Machine-learning estimates, not calculations

{"compound": "HfSiO4", "space_group": "I41/amd", "system": "1NN complex of an interstitial Ni atom with a single P atom replacing O", "method": "estimated HSE06", "complex binding energy, P_O(+3) + Ni_i(+2) → P_O–Ni_i(+5) [eV]": -0.55}